Estimates, from a fitted model

# ML-estimated Debye characteristic temperature [K]; ML-estimated Hill shear modulus [GPa]; ML-estimated bulk modulus B [GPa]
TbPd3Si2 (P6/mmm): 313 55 140
Nb5P3: 444 110 210
YGeBi: 235 36 71
Sr0.59Ca0.41PPd3: 226 42 110
Cr0.3Mn0.7Sb (Pnma, orthorhombic): 257 37 44
SrCrSi3: 435 63 90
SrCu2As1.5Sb0.5: 232 25 64
TiZnGe: 423 68 110